formula  symmetry  system  theory  valence band maximum below the vacuum level [eV]
CuCrS2  P63mc, #186  (10-10) face  ML-r²SCAN  5.4